Surrogate-model predictions

* zinc-blende GaSb (space group F-43m), single La atom replacing Ga and N substituting for Sb side by side: ML-estimated HSE06 binding energy in the neutral charge state 0.81 eV
* HfO2 (space group Pca21), substitutional calcium on the hafnium sublattice next to substitutional lithium on the hafnium sublattice: ML-predicted HSE06 binding energy (positive if they attract) (between neutral defects) 1.38 eV
* hafnon, HfSiO4, extra Na atom between lattice sites paired with interstitial Mn at nearest-neighbour distance: ML-HSE06 binding energy (positive if they attract) (Fermi level at mid-gap) -0.15 eV
* In2O3 (space group Ia-3), migration of interstitial W, bixbyite, charge +1: ML-predicted HSE06 energy barrier for diffusion (excluding formation) 1.52 eV
* SiGe, ordered as zinc blende (the real alloy is random), nearest-neighbour configuration of the Mn interstitial and one B atom in place of a host Si atom: ML-estimated HSE06 binding energy (positive if they attract) (between neutral defects) 1.4 eV
* 2H-WS2 (space group P63/mmc), N_S-Ti_W complex: ML-estimated HSE06 (remark: shallow levels aren't counted) -2/-3 thermodynamic level (from VBM) 1.41 eV
* Al2O3, vacancy-mediated Cu_Al (V_Al partner) in charge state -4, corundum: surrogate HSE06 migration barrier 2.23 eV
* c-Si, bismuth at a silicon site paired with iodine at a silicon site: ML-HSE06 binding energy (positive if they attract) (between neutral defects) 1 eV
* cassiterite (SnO2), Be on Sn's site next to Si on O's site: ML-HSE06 charge-conserving binding energy for Be_Sn(-2) + Si_O(+2) → Be_Sn–Si_O(0) 3.62 eV
* wurtzite BeO (space group P63mc), nearest-neighbour pair of the Na-on-Be substitution and the Mg-on-Be substitution: estimated HSE06 (remark: shallow levels aren't counted) position of the +2/+1 level above the VBM 0.02 eV
* rhombohedral LaAlO3, nearest-neighbor pair of a Ta atom occupying a La site and Mg substituting for La: ML-HSE06 equilibrium binding energy at mid-gap 0.52 eV
* 4H-SiC (space group P63mc), Sc on Si's site next to interstitial Cr: ML-HSE06 (remark: shallow levels aren't counted) energy of the +1/0 transition below the conduction band bottom 1.56 eV
* baddeleyite (ZrO2), complex of As on the Zr site and a N_O substitution: ML-HSE06 binding energy of the +5 complex 0.42 eV
* C (space group Fd-3m), mobile interstitial Hf with charge +2, diamond-cubic: surrogate r2SCAN rate-limiting migration barrier 2.69 eV
* HfZrO4 (space group Pc), Na at an interstitial site and the Na-on-Zr substitution side by side, an ordered alloy: ML-predicted HSE06 defect-pair binding energy for Na_Zr(-3) + Na_i(+1) → Na_Zr–Na_i(-2) 1 eV
* zinc-blende AlAs, Be on Al's site next to Sr on Al's site: ML-predicted HSE06 binding energy (positive if they attract) (Be_Al(-1) + Sr_Al(-1) → Be_Al–Sr_Al(-2)) -0.1 eV
* quartz-type GeO2, W_Ge-V_Ge complex: ML-HSE06 binding energy of the neutral pair 3.43 eV
* zircon, ZrSiO4, Ge on Si's site next to Hf on Zr's site: estimated HSE06 binding energy (positive if they attract) (between neutral defects) 0.05 eV
* β-Ga2O3 (space group C2/m), nearest-neighbor pair of an extra, interstitial Cr atom and substitutional Cl on the O sublattice: surrogate HSE06 energy released by the reaction Cl_O(+1) + Cr_i(+3) → Cl_O–Cr_i(+4) -1.24 eV
* h-BN (space group P63/mmc), Al_B-Cl_i pair: surrogate HSE06 stabilization energy of the pair in Al_B(0) + Cl_i(-1) → Al_B–Cl_i(-1) 1.25 eV
* ZnS (space group F-43m), interstitial Ba atom [+2], zinc-blende: ML-r2SCAN kinetic barrier to long-range diffusion 0.99 eV
* zinc-blende GaP (space group F-43m), Cd on Ga's site next to La on Ga's site: estimated HSE06 (remark: shallow levels aren't counted) location of ε(0/-1) above the valence band edge 0.16 eV
* TiO2 (space group P42/mnm), F in interstitial configuration in the +1 charge state, rutile: estimated r2SCAN migration barrier 1.51 eV
* α-quartz SiO2, interstitial Na atom adjacent to a single P atom replacing Si: surrogate HSE06 binding energy for P_Si(-1) + Na_i(+1) → P_Si–Na_i(0) 1.98 eV
* diamond-cubic Ge, first-neighbour pair formed by Li at an interstitial site and interstitial Mn: estimated HSE06 equilibrium binding energy at the valence band's top -0.18 eV